Machine-learning estimates for materials that may not exist (not first-principles results).

compound & space group & method & B$_{0}$ [GPa] \\
\hline
monoclinic Al$_{4}$ScKCTeSe$_{5}$ & Cm, No. 8 & ML-r²SCAN+rVV10 & 50.9 \\
Ti2MnFePd2Ga2 & P-4m2 & ML-DFT-r2SCAN & 142 \\
LaAu2InSn & P4/nmm & ML-r²SCAN+rVV10 & 92 \\
monoclinic In$_{2}$Ti$_{2}$H$_{2}$I$_{11}$ & P2$_{1}$/c, No. 14 & ML-r²SCAN+U+rVV10 & 12.5 \\
orthorhombic TbRuB$_{4}$ (terbium ruthenium boride) & Pbam, No. 55 & ML-DFT-r2SCAN & 233 \\
PbSr2O4 & P4122 & ML-DFT-r2SCAN & 94 \\
Y9Ga7O24 & P1 & ML-r²SCAN+U & 155 \\
orthorhombic Ba$_{2}$Pd$_{4}$Rh$_{13}$Au intermetallic & Amm2, No. 38 & ML-DFT-PBEsol & 161 \\
Sn3SSe2 & I4/mmm & ML-r²SCAN+rVV10 & 55 \\
Li10Co3Cu5Te16S8 & F-43m & ML-DFT-r2SCAN & 37.9 \\
cubic Ba$_{5}$V$_{5}$O$_{14}$ (barium vanadium oxide) & I4$_{1}$32, No. 214 & ML-r²SCAN+U & 96 \\
orthorhombic W$_{4}$Fe$_{4}$Ti$_{3}$ScB$_{8}$C$_{4}$ & Amm2, No. 38 & ML-DFT-r2SCAN & 264 \\
trigonal Zr$_{2}$Ga$_{3}$ intermetallic & P$\bar{3}$m1, No. 164 & ML-DFT-r2SCAN & 112 \\
Ba4Ge8Te6Pt3Se20 & R32 & ML-r²SCAN+rVV10 & 32.4 \\
BiScS3 & Pm & ML-r²SCAN+rVV10 & 39.4 \\
FeSi4Ni2B2 & I4/mmm & ML-DFT-r2SCAN & 195 \\
orthorhombic ReNi$_{4}$Mo$_{3}$S$_{16}$ (rhenium nickel molybdenum sulfide) & Pmmm, No. 47 & ML-DFT-r2SCAN & 39.2 \\
trigonal In$_{5}$HgBi$_{2}$As (indium mercury bismuth arsenide) & P$\bar{3}$m1, No. 164 & ML-DFT-r2SCAN & 38.0 \\
hexagonal Sc$_{4}$InO$_{3}$ (scandium indium oxide) & P6$_{3}$/mmc, No. 194 & ML-r²SCAN+rVV10 & 139 \\
Bi2Se & P-3m1 & ML-DFT-PBEsol & 38.5 \\
Hf3Si21Ge9N44 & Pnn2 & ML-DFT-PBEsol & 203 \\
orthorhombic Y$_{3}$AsN$_{2}$ & Pmmn, No. 59 & ML-r²SCAN+rVV10 & 107 \\
SrGaAlS4 & Fddd & ML-DFT-r2SCAN & 42.1 \\
Sr2Lu4As3O2 & I4/mmm & ML-r²SCAN+rVV10 & 78 \\